Task: estimate the ML-r²SCAN+U shifted to the HSE06 gap result for Co$_3$Fe$_2$V$_2$RaH$_2$O$_{13}$ (R$\bar{3}$m).
Answer: refractive index at long wavelengths 2.13

Task: estimate the ML-r²SCAN shifted to the HSE06 gap result for NpMg$_2$Rb$_3$O$_6$ (Ibca).
Answer: refractive index at long wavelengths 1.79

Q: What does ML-r²SCAN+rVV10 shifted to the HSE06 gap give for BaCs2ThBr8 (P2/m)?
A: The refractive index at long wavelengths is 1.76.

Task: estimate the ML-r²SCAN+rVV10 shifted to the HSE06 gap result for Si$_{10}$H$_{20}$CaN$_2$O$_8$S$_2$ (P$\bar{1}$).
Answer: refractive index at long wavelengths 1.67

Task: estimate the ML-r²SCAN shifted to the HSE06 gap result for SnCaSeO$_6$ (P312).
Answer: refractive index at long wavelengths 1.84

Q: What does ML-r²SCAN+rVV10 shifted to the HSE06 gap give for BiK$_3$As$_6$S$_{12}$ (P$\bar{3}$)?
A: The refractive index at long wavelengths is 2.56.

Q: What does ML-r²SCAN+rVV10 shifted to the HSE06 gap give for Bi$_3$Ga$_4$Ba$_6$Sb$_3$As$_2$ (R$\bar{3}$)?
A: The refractive index at long wavelengths is 3.67.

Task: estimate the ML-r²SCAN shifted to the HSE06 gap result for BaCa6Mg2V6O24 (R-3m).
Answer: refractive index at long wavelengths 1.96

Task: estimate the ML-r²SCAN+rVV10 shifted to the HSE06 gap result for Cs$_2$S (Fm$\bar{3}$m).
Answer: refractive index at long wavelengths 1.88

Task: estimate the ML-r²SCAN+rVV10 shifted to the HSE06 gap result for C$_{19}$H$_{13}$BrO (P$\bar{1}$).
Answer: refractive index at long wavelengths 1.90

Q: What does ML-r²SCAN shifted to the HSE06 gap give for TcCeSr$_2$O$_6$ (Fm$\bar{3}$m)?
A: The refractive index at long wavelengths is 2.29.

Task: estimate the ML-r²SCAN shifted to the HSE06 gap result for Sr3P4O13 (P-1).
Answer: refractive index at long wavelengths 1.62

Q: What does ML-r²SCAN shifted to the HSE06 gap give for Rb$_2$B$_{12}$H$_{12}$ (Fm$\bar{3}$)?
A: The refractive index at long wavelengths is 1.66.

Task: estimate the ML-r²SCAN shifted to the HSE06 gap result for YCuF6 (R-3).
Answer: refractive index at long wavelengths 1.596

Task: estimate the ML-r²SCAN+rVV10 shifted to the HSE06 gap result for Mn$_2$BiTl$_3$S$_6$ (P3m1).
Answer: refractive index at long wavelengths 3.22

Task: estimate the ML-r²SCAN+rVV10 shifted to the HSE06 gap result for C$_{14}$H$_{10}$F$_2$O$_2$ (P2$_1$/c).
Answer: refractive index at long wavelengths 1.83

Task: estimate the ML-r²SCAN+rVV10 shifted to the HSE06 gap result for Bi$_3$PTe$_3$ (P2$_1$/m).
Answer: refractive index at long wavelengths 5.58

Task: estimate the ML-r²SCAN+rVV10 shifted to the HSE06 gap result for C$_9$H$_{15}$Hf$_3$O (P$\bar{1}$).
Answer: refractive index at long wavelengths 1.96

Task: estimate the ML-r²SCAN+rVV10 shifted to the HSE06 gap result for Li$_4$H$_{12}$C$_{16}$SeO$_2$ (P2$_1$/c).
Answer: refractive index at long wavelengths 1.87

Q: What does ML-r²SCAN shifted to the HSE06 gap give for Sc$_2$O$_2$Se (P$\bar{3}$m1)?
A: The refractive index at long wavelengths is 2.49.

Task: estimate the ML-r²SCAN+rVV10 shifted to the HSE06 gap result for C$_4$H$_6$CdO$_6$ (P$\bar{1}$).
Answer: refractive index at long wavelengths 1.70

Q: What does ML-r²SCAN shifted to the HSE06 gap + spin-orbit coupling give for BaBrCl (P4/nmm)?
A: The refractive index at long wavelengths is 1.80.

Task: estimate the ML-r²SCAN+U shifted to the HSE06 gap result for NiV$_4$Li$_4$Ba$_3$O$_{16}$ (Aem2).
Answer: refractive index at long wavelengths 1.91

Task: estimate the ML-r²SCAN+rVV10 shifted to the HSE06 gap result for Ba3Sb2Se7 (Pban).
Answer: refractive index at long wavelengths 2.86